| crystal | functional | unrelaxed work of separation [J/m²] |
|---|---|---|
| ML SnSe/Pt(111) interface | ML-r²SCAN+rVV10 | 1.91 |
| ML GaTe/Co(10-10) interface | ML-r²SCAN+rVV10 | 1.02 |